Surrogate-model predictions

Q: What does ML-estimated HSE06 give for the complex formed by hafnium-site tantalum and zirconium-site antimony (TaHf–SbZr) in monoclinic HfZrO4 in Pc, no. 7 (ordered mixed crystal)?
A: The binding energy (energy cost of separating the pair) for Sb_Zr⁻ + Ta_Hf⁻ -> (Sb_Zr–Ta_Hf)²⁻ is 0.18 eV.